ML-r²SCAN+rVV10 predicts that Sb16Si15Se64Te5 glass (remark: a learned potential made the glass) has a gravimetric density of 4.31 g/cc.

ML-r²SCAN+rVV10 predicts that 56.6SnO2–15.6Ga2O3–27.7ZnO glass (mol%) (remark: a learned potential made the glass) has a gravimetric density of 6.12 g/cc.

ML-r²SCAN+rVV10 predicts that As37Ge29Te34 glass (remark: a learned potential made the glass) has a gravimetric density of 5.21 g/cc.

ML-DFT-r2SCAN predicts that Zr60Hf40 glass (remark: a learned potential made the glass) has a gravimetric density of 9.40 g/cc.

ML-r²SCAN+rVV10 predicts that amorphous Al71La29 oxide (remark: a learned potential made the glass) has a gravimetric density of 4.28 g/cc.

ML-r²SCAN+rVV10 gives 64ZnO–14.3Ga2O3–21.7ZrO2 glass (mol%) (remark: a learned potential made the glass) a gravimetric density of 5.41 g/cc.

ML-r²SCAN+rVV10 gives amorphous In43Se30Hf27 oxide (remark: a learned potential made the glass) a gravimetric density of 6.68 g/cc.

ML-r²SCAN+rVV10 predicts that Ge44Te47S9 glass (remark: a learned potential made the glass) has a gravimetric density of 5.22 g/cc.

ML-r²SCAN+rVV10 predicts that amorphous Si91Al9 oxynitride with 75% N (remark: a learned potential made the glass) has a gravimetric density of 2.95 g/cc.

ML-r²SCAN+rVV10 predicts that 61ZrO2–39ZnO glass (mol%) (remark: a learned potential made the glass) has a gravimetric density of 5.55 g/cc.

ML-r²SCAN+rVV10 predicts that 80.2Ta2O5–19.8SiO2 glass (mol%) (remark: a learned potential made the glass) has a gravimetric density of 6.88 g/cc.

ML-r²SCAN+rVV10 gives 51.2ZnO–19B2O3–29.8SiO2 glass (mol%) (remark: a learned potential made the glass) a gravimetric density of 3.46 g/cc.